Machine-learning estimates, not calculations

Task: estimate the ML-predicted r2SCAN+rVV10 result for hexagonal Mg(0001) grown on trigonal Nd₂O₃(0001) (remark: this method failed a lab check: work of separation).
Answer: work of interfacial separation 0.69 J/m^2

Q: What does ML-predicted r2SCAN+rVV10 give for Pm-3n Nb3Pt(100) on P63/mmc K3Bi(0001) (remark: this method failed a lab check: work of separation)?
A: The work of interfacial separation is 1.31 J/m^2.

Task: estimate the ML-predicted r2SCAN+rVV10 result for I4/mmm Ba2ZrO4(001) on P213 RuSi(100).
Answer: work of interfacial separation 1.06 J/m^2

Task: estimate the ML-predicted r2SCAN+rVV10 result for CuPd(110) on LiGaO2(100) (β-NaFeO2 structure) (remark: this method failed a lab check: a work of adhesion's change between two substrates).
Answer: work of separation (WoS) 1.74 J/m^2

Task: estimate the ML-predicted r2SCAN+rVV10 result for Sr(111) on Ta2O5(100) (B-type pentoxide structure) (remark: this method failed a lab check: a work of adhesion's change between two substrates).
Answer: work of separation (WoS) 1.35 J/m^2

Q: What does ML-predicted r2SCAN+rVV10 give for P-3m1 PtTe2(0001) on C2/m Ni3Sn4(001)?
A: The work of interfacial separation is 0.99 J/m^2.

Task: estimate the ML-predicted r2SCAN+rVV10 result for P6/mmm LaZn5(0001) on Pm-3m TbHg(111).
Answer: work of interfacial separation 2.53 J/m^2

Task: estimate the ML-predicted r2SCAN+rVV10 result for tetragonal In(001) grown on orthorhombic AgCd₂GaS₄(010) (remark: this method failed a lab check: work of separation).
Answer: work of interfacial separation 0.61 J/m^2

Q: What does ML-predicted r2SCAN+rVV10 give for cubic Rh(100) grown on hexagonal MnAs(101̄0)?
A: The work of interfacial separation is 3.32 J/m^2.

Q: What does ML-predicted r2SCAN+rVV10 give for cubic Co₂FeAl(100) grown on orthorhombic Ni₃B(001)?
A: The work of interfacial separation is 4.64 J/m^2.

Q: What does ML-predicted r2SCAN+rVV10 give for cubic ScSb(100) grown on monoclinic Ca₃WO₆(001) (remark: this method failed a lab check: work of separation)?
A: The work of interfacial separation is 1.08 J/m^2.

Task: estimate the ML-predicted r2SCAN+rVV10 result for orthorhombic LaRh(010) grown on rhombohedral LaCuO₂(011̄2) (remark: this method failed a lab check: work of separation).
Answer: work of interfacial separation 1.15 J/m^2